Estimated by a model fitted to DFT

{"compound": "AcH2(110) (Fm-3m) on an InGaP2(112) (P-4m2) [zincblende (110)] substrate", "method": "ML-r2SCAN+rVV10", "remark": "this method failed a lab check: work of separation", "work of separation [J/m²]": 1.62}